The following values are all machine-learning estimates of the named functional's results, rather than calculations or measurements. Some random noise has been added.

For the Ti(0001)/LaScO3(010) (orthorhombic perovskite structure) interface with N at 8.2 atoms per nm² (remark: not checked against measurements), the work of separation (relaxed, with the impurity staying on whichever surface gives the lower energy) at the surrogate r2SCAN level of theory is 2.20 J/m2.
In the case of the Co(0001)/zircon-type ScPO4(100) junction incorporating 2.6e14 atoms/cm² of H (remark: not checked against measurements), the separation energy per unit area (after relaxation, impurity kept on the side that minimizes the energy) from surrogate r2SCAN is 0.6 J/m2.
Within surrogate r2SCAN+rVV10, the work of separation for AgMg(110)/wurtzite-type GaN(10-10) with an amount of B equivalent to 0.42 ML between film and substrate (remark: this method failed its lab check) comes to 2.0 J/m2.
For Pt3Sn(111) on Pd-ended delafossite-type PdCoO2(0001) with 9.0 F atoms per square nanometre trapped beneath the film (remark: this method has passed no lab check, and failed one on pairs that react), the relaxed separation work (lower of the values for leaving the impurity on the film or on the substrate) at the surrogate r2SCAN+rVV10 level of theory is 1.93 J/m2.
With the surrogate r2SCAN+rVV10 functional, the relaxed separation work (lower of the values for leaving the impurity on the film or on the substrate) for Cu(111) deposited over 1.2e15 atoms/cm² of H on La2SiO5(100) (X1 oxyorthosilicate structure) (remark: this method failed a lab check: a work of adhesion's change between two substrates) works out to 0.80 J/m2.
Note on a film of Cu(111) on MoSi-ended A15-type Mo3Si(001) with 2/3 ML of Ti at the interface (remark: this method has passed no lab check, and failed one on pairs that react): relaxed separation energy per unit area with surrogate r2SCAN+rVV10 is about 3.5 J/m².
